Estimated by a model fitted to DFT

* rocksalt TiN, diffusion of the Ru_N-V_N complex: estimated r²SCAN migration barrier 3.78 eV